# Properties predicted by machine learning for possibly hypothetical materials (not calculations)

- amorphous Sr78Ti14Na8 oxide: ML-r2SCAN+rVV10 (remark: a learned potential made the glass) density 4.3 g/cm³
- a-Ti15.6Bi10.8Nb5.4Ta2O66.1: ML-r2SCAN+rVV10 (remark: a learned potential made the glass) density 6.1 g/cm³